# Neural-network predictions

* Mg2Sn2AsP3 (#5), vanadium substituting for Sn: ML-r2SCAN+rVV10, against HSE06's band edges defect's deepest level, from the nearer band edge 0.7 eV